# Predictions of a model fitted to DFT for real and hypothetical materials (not first-principles results)

Bi3Y/amorphous zirconia stack
functional: ML-DFT (r2SCAN)
remark: a learned potential made the glass
unrelaxed work of separation: 1.43 J/m²